Machine-learning estimates, not calculations

Cr(110) on Sb₂O₃(100) by ML-predicted r2SCAN+rVV10 (remark: this method failed a lab check: a work of adhesion's change between two substrates) => work of separation W_sep 0.9 J m-2
P6₃/mmc Ti(0001) deposited on Fm-3m YH₂(110) by ML-predicted r2SCAN+rVV10 => work of separation W_sep 2.3 J m-2
I4/mmm NbPd₃(112) deposited on F-43m ZnS(110) by ML-predicted r2SCAN+rVV10 (remark: this method failed a lab check: work of separation) => work of separation W_sep 1.8 J m-2
Fm-3m ScSb(100) deposited on P2₁3 RhSi(100) by ML-predicted r2SCAN+rVV10 => work of separation W_sep 1.6 J m-2
Pnma Cr₃C(010) deposited on Pnma GdGaO₃(110) by ML-predicted r2SCAN+rVV10 (remark: this method failed a lab check: work of separation) => work of separation W_sep 3.4 J m-2
Au(111) on S-ended Ti2SC(0001) (211 MAX structure) by ML-predicted r2SCAN+rVV10 (remark: this method has passed no lab check, and failed one on pairs that react) => work of separation W_sep 1 J m-2
I-42d SiO₂(001) deposited on Fddd RuAl₂(111) by ML-predicted r2SCAN+rVV10 => work of separation W_sep 2.3 J m-2
Pnnm PtGe₂(110) deposited on Fm-3m GeTe(111) by ML-predicted r2SCAN+rVV10 (remark: this method failed a lab check: work of separation) => work of separation W_sep 0.7 J m-2
Fm-3m Yb(111) deposited on Cmcm Nb₂B₃(111) by ML-predicted r2SCAN+rVV10 => work of separation W_sep 2.6 J m-2
I-42m Ag2BaGeS4(001) on I222 Ag2BaSnS4(001) by ML-predicted r2SCAN+rVV10 => work of separation W_sep 0.6 J m-2
I4/m Zr₅Te₄(100) deposited on F-43m ZnSe(110) by ML-predicted r2SCAN+rVV10 (remark: this method failed a lab check: work of separation) => work of separation W_sep 0.7 J m-2
TiN(001) on Y₂Si₂O₇(110) by ML-predicted r2SCAN+rVV10 (remark: this method failed a lab check: a work of adhesion's change between two substrates) => work of separation W_sep 1 J m-2
P2₁/m Nb₂Se₃(10-1) deposited on Cmcm Sr₂Ta₂O₇(010) by ML-predicted r2SCAN+rVV10 (remark: this method failed a lab check: work of separation) => work of separation W_sep 0.3 J m-2
Fd-3m YRh₂(111) deposited on P4₂/mnm MgF₂(101) by ML-predicted r2SCAN+rVV10 (remark: this method failed a lab check: work of separation) => work of separation W_sep 1.1 J m-2
Fm-3m Al(100) on Pbca ZnSb(100) by ML-predicted r2SCAN+rVV10 (remark: this method failed a lab check: work of separation) => work of separation W_sep 0.9 J m-2
Fm-3m ThN(110) on F-43m AlSb(100) by ML-predicted r2SCAN+rVV10 (remark: this method failed a lab check: work of separation) => work of separation W_sep 2 J m-2